Machine-learning estimates for materials that may not exist (not first-principles results):

Within ML-r2SCAN and HSE06, tetragonal NdVO₄ [I4₁/amd] is found to have an ε_ion of 6.8.
monoclinic RbB₃O₃ [C2/m] was studied in ML-DFT-r2SCAN, where its ε_ion equals 2.73.
KSmSe2 [R-3m] was studied in ML-r2SCAN and r2SCAN+rVV10, where its ε_ion equals 6.5.
Within ML-DFT-r2SCAN, hexagonal Sr₅Nb₃O₁₂F [P6₃/m] is found to have an ε_ion of 7.4.
Within ML-DFT-r2SCAN, Ta3NbRh4O16 [I41md] is found to have an ε_ion of 21.4.
TbYO3 [Pnma] was studied in ML-PBEsol+U, where its ε_ion equals 27.3.
tetragonal Na₅Tb₄Zr₄O₁₆F [I4̄] was studied in ML-DFT-r2SCAN, where its ε_ion equals 19.4.
Within ML-DFT-r2SCAN, orthorhombic TiZn₂C₂ [Pnnm] is found to have an ε_ion of 19.0.